This document contains no calculations or measurements, only machine-learned estimates of what each named method would give. Some random noise has been added.

For H on N's site next to Sc on Al's site in wurtzite AlN (P63mc), we find the surrogate HSE06 E_bind (isolated defects minus complex) for neutral defects to be 0.85 eV.
With surrogate HSE06, the complex binding energy (neutral defects, positive means attraction) for the chlorine–tantalum complex (Cl_{O}–Ta_{i}) in alpha-Al2O3 (#167) is about -1.2 eV.
If you need the neutral-interstitial binding energy for diamond cubic elemental silicon (Fd-3m) containing a single Hf interstitial attached to a vacancy decorated with two N on adjacent substitutional sites, surrogate HSE06 gives 3.5 eV.
This section concerns Pt on Ge (001) with the Ti interstitial at the interface (remark: an idealized interface), whose interfacial segregation energy in surrogate r²SCAN is -2.55 eV.
